Values estimated by a neural network for possibly hypothetical materials (not simulated directly)

## Zn4Cd3Ag2SnTe10 (space group P-1, #2)
ML-r2SCAN+rVV10 results
hole effective mass along [001]: 0.90 mₑ

## Sc2TiS5 (space group Pnma, #62)
ML-DFT-r2SCAN results
hole effective mass along [001]: 0.83 mₑ

## BrBa3RuO6 (space group R-3c)
ML-DFT-r2SCAN results
hole effective mass along [001]: 12.2 mₑ

## Sr5Bi2Se8 (space group Cmce)
ML-r2SCAN+rVV10 results
hole effective mass along [001]: 0.84 mₑ

## CuScSnTe2Hg (space group Cmcm)
ML-DFT-r2SCAN results
hole effective mass along [001]: 0.59 mₑ

## Zn2GaMoO6 (space group I4/mmm, #139)
ML-r2SCAN+U results
hole effective mass along [001]: 4.4 mₑ

## Ca3Mg3Zn4Cd2O12 (space group C2/c, #15)
ML-DFT-r2SCAN results
hole effective mass along [001]: 2.47 mₑ

## MgSiTeO6 (space group P-31c, #163)
ML-DFT-r2SCAN results
hole effective mass along [001]: 2.90 mₑ

## NaGdTe2 (space group R-3m, #166)
ML-r2SCAN+rVV10 results
hole effective mass along [001]: 1.75 mₑ

## Ba6SbP2I3 (space group C2/m, #12)
ML-r2SCAN+rVV10 results
hole effective mass along [001]: 5.6 mₑ

## caesium oxalate (space group Pbam, #55)
ML-DFT-r2SCAN results
hole effective mass along [001]: 8.6 mₑ

## MnAl2Cl2(PO4)6 (space group R-3, #148)
ML-r2SCAN+U results
hole effective mass along [001]: 9.6 mₑ